* cubic Bi2Sn2O7 (110)/trigonal BaMg2As2 (10-11): ML-r²SCAN+rVV10 with HSE06 band edges valence-band offset (Bi2Sn2O7 minus BaMg2As2) -2.6 eV
* C2/c LaNbO4(110) on P-4m2 AlInAs2(100) [zincblende (110)], fit 4: ML-r²SCAN+rVV10 with HSE06 band edges valence-band offset (LaNbO4 minus AlInAs2) -2.6 eV
* I-42d AgGaSe2(110) on Fm-3m BaTe(100): ML-r²SCAN+rVV10 with HSE06 band edges valence-band offset (AgGaSe2 minus BaTe) -0.1 eV
* trigonal CaCd2As2 (0001)/orthorhombic Ca2Al2O5 (010): ML-r²SCAN+rVV10 with HSE06 band edges valence-band offset (CaCd2As2 minus Ca2Al2O5) 3.0 eV
* cubic ZnSe2 (110)/trigonal Te (10-10): ML-r²SCAN+rVV10 with HSE06 band edges valence-band offset (ZnSe2 minus Te) -0.5 eV
* tetragonal Ba2CaWO6 (001)/orthorhombic In4Se3 (010): ML-r²SCAN+rVV10 with HSE06 band edges valence-band offset (Ba2CaWO6 minus In4Se3) -2.9 eV
* trigonal Te (10-10)/tetragonal Ag2ZnSnS4 (001): ML-r²SCAN+rVV10 with HSE06 band edges valence-band offset (Te minus Ag2ZnSnS4) 0.5 eV
* P-62m CaAgP(10-10) on F-43m InP(111)B: ML-r²SCAN+rVV10 with HSE06 band edges valence-band offset (CaAgP minus InP) 1.1 eV
* Pnma YAlO3(100) on R-3m NaLuS2(0001), fit 2: ML-r²SCAN+rVV10 with HSE06 band edges valence-band offset (YAlO3 minus NaLuS2) -3.2 eV
* tetragonal BiOBr (001)/hexagonal WS2 (0001), fit 2: ML-r²SCAN+rVV10 with HSE06 band edges valence-band offset (BiOBr minus WS2) -2.4 eV
* monoclinic Al2O3 (100)/hexagonal WS2 (0001): ML-r²SCAN+rVV10 with HSE06 band edges valence-band offset (Al2O3 minus WS2) -2.5 eV
* P4/nmm LaSF(001) on F-43m InAs(110): ML-r²SCAN+rVV10 with HSE06 band edges valence-band offset (LaSF minus InAs) -2.0 eV
* monoclinic BiVO4 (010)/orthorhombic YF3 (111), fit 2: ML-r²SCAN+rVV10 with HSE06 band edges valence-band offset (BiVO4 minus YF3) 2.8 eV
* F-43m CdS(110) on F-43m AlP(110): ML-r²SCAN+rVV10 with HSE06 band edges valence-band offset (CdS minus AlP) -0.5 eV
* P-3m1 SrMg2Sb2(0001) on Fm-3m SrF2(110), fit 2: ML-r²SCAN+rVV10 with HSE06 band edges valence-band offset (SrMg2Sb2 minus SrF2) 6.7 eV
* cubic NaF (100)/rhombohedral NaInS2 (10-11): ML-r²SCAN+rVV10 with HSE06 band edges valence-band offset (NaF minus NaInS2) -2.8 eV
* Fm-3m HgF2(110) on Cmcm La3TaO7(100), fit 3: ML-r²SCAN+rVV10 with HSE06 band edges valence-band offset (HgF2 minus La3TaO7) -1.4 eV
* cubic KF (100)/cubic CaO (100): ML-r²SCAN+rVV10 with HSE06 band edges valence-band offset (KF minus CaO) -3.6 eV
* cubic ZnS (110)/tetragonal SnO2 (101): ML-r²SCAN+rVV10 with HSE06 band edges valence-band offset (ZnS minus SnO2) 1.6 eV
* monoclinic CaAl4O7 (100)/HfO2 (110) (Pca21): ML-r²SCAN+rVV10 with HSE06 band edges valence-band offset (CaAl4O7 minus HfO2) 0.0 eV
* cubic Ar (111)/orthorhombic SrGd2O4 (100): ML-r²SCAN+rVV10 with HSE06 band edges (remark: 4f levels left out) valence-band offset (Ar minus SrGd2O4) -6.2 eV
* rhombohedral GeTe (11-20)/rhombohedral TlErS2 (0001): ML-r²SCAN+rVV10 with HSE06 band edges (remark: 4f levels left out) valence-band offset (GeTe minus TlErS2) -0.3 eV
* P3121 AlAsO4(0001) on R-3m KPrTe2(0001): ML-r²SCAN+rVV10 with HSE06 band edges (remark: 4f levels left out) valence-band offset (AlAsO4 minus KPrTe2) -4.6 eV
* tetragonal ZrO2 (001)/rhombohedral InSe (0001), fit 2: ML-r²SCAN+rVV10 with HSE06 band edges valence-band offset (ZrO2 minus InSe) -3.1 eV